Estimated by a model fitted to DFT

{"formula": "orthorhombic Co2Si (001)/cubic SrO (100)", "xc": "ML-predicted r2SCAN+rVV10", "remark": "this method failed a lab check: work of separation", "work of separation per unit area [J/m^2]": 1.4}
{"formula": "P21/m NbSe3(001) on P-62m Pt2Ge(10-10)", "xc": "ML-predicted r2SCAN+rVV10", "work of separation per unit area [J/m^2]": 1.2}
{"formula": "I-43m Pd16S7(110) on Imm2 Cu2SnTe3(010)", "xc": "ML-predicted r2SCAN+rVV10", "work of separation per unit area [J/m^2]": 1.6}
{"formula": "trigonal Ta2C (0001)/hexagonal GaN (10-10)", "xc": "ML-predicted r2SCAN+rVV10", "remark": "this method failed a lab check: work of separation", "work of separation per unit area [J/m^2]": 4}
{"formula": "cubic LaAlO3 (110)/rhombohedral GeTe (11-20)", "xc": "ML-predicted r2SCAN+rVV10", "work of separation per unit area [J/m^2]": 0.5}
{"formula": "rhombohedral PtCoO2 (11-20)/cubic KCl (100)", "xc": "ML-predicted r2SCAN+rVV10", "remark": "this method failed a lab check: work of separation", "work of separation per unit area [J/m^2]": 0.7}
{"formula": "hexagonal AlTi4N3 (0001)/tetragonal Hf2Ge (112)", "xc": "ML-predicted r2SCAN+rVV10", "work of separation per unit area [J/m^2]": 3.9}
{"formula": "rhombohedral Ti8C5 (01-12)/cubic NaCl (100)", "xc": "ML-predicted r2SCAN+rVV10", "remark": "this method failed a lab check: work of separation", "work of separation per unit area [J/m^2]": 0.4}